Properties predicted by machine learning for real and hypothetical materials

With ML-HSE06, we obtain for C10H18Br2MnO8 [P21/c] an estimated band-gap energy of 4.60 eV. Calculations on intermetallic BaVSn [P4/nmm] with ML-r2SCAN yield an estimated band-gap energy of 0.00 eV. With ML-HSE06 + spin-orbit coupling, we obtain for AlAs0.75Sb0.25/InAs0.75P0.25 on InP(001) (remark: this method failed a lab check) a band offset VBM(AlAs0.75Sb0.25) − VBM(InAs0.75P0.25) of -0.17 eV. With ML-r2SCAN with HSE06 band edges, we obtain for the phosphorus self-interstitial in ordered In0.75Al0.25P [P-43m] (remark: further charges may be stable) an ε(+/0) − Ev of 1.10 eV. With ML-DD-RSH-CAM, we obtain for Si on B's site in Ra3(BO3)P [P63/mmc] (remark: further charges may be stable) an ε(+/0) − Ev of 0.99 eV. Calculations on Zn2ScPN4 [I-4] with ML-r2SCANh yield a low-frequency dielectric constant of 11.5. With ML-r2SCAN, we obtain for TiOSn(110) [F-43m] an electron work function of 3.94 eV. Calculations on the calcium nickel arsenide Ca3Ni4As4 [Immm] with ML-r2SCAN yield an estimated band-gap energy of 0.00 eV. Calculations on the barium scandium phosphide Ba3Sc2P4 [C2/c] with ML-r2SCAN yield a r2SCAN electronic dielectric constant of 7.37. Calculations on amorphous Y18.1Ta9.1Zr7.7O65.2 with ML-r2SCAN with HSE06's shift (remark: a learned potential made the glass; this method failed a lab check) yield an estimated Eg (Tauc) of 5.04 eV. With ML-HSE06 + spin-orbit coupling, we obtain for the InxGa1−xP (x = 0.1875)/AlxGa1−xAs (x = 0.125) interface, pseudomorphic on AlSb(001) (remark: this method failed a lab check) a band offset CBM(Al0.125Ga0.875As) − CBM(In0.1875Ga0.8125P) of -0.12 eV. Calculations on amorphous K/B-doped SiO2 (13 cation % K and 9 cation % B) with ML-r2SCAN+rVV10 (remark: a learned potential made the glass) yield a formation energy E_f of -2.89 eV/atom. Calculations on the gallium tin arsenide GaSnAs2 [I4/mcm] with ML-r2SCAN+rVV10 yield an estimated band-gap energy of 0.00 eV. Calculations on Al2SiO5 [Pmmn] with ML-r2SCAN+U (remark: without LO-TO splitting) yield a maximum zone-center phonon frequency (no LO-TO splitting) of 1116 cm⁻¹. With ML-r2SCAN+rVV10, without spin-orbit coupling, averaged at 300 K, over all directions, we obtain for Al3GaSe5 [Cmcm] an average effective mass of holes of 1.23 m_e. With ML-HSE06, we obtain for the (101) surface of Ra2PO2N2H [Pnma] (from the bulk band edges) a VBM depth below vacuum of 3.84 eV.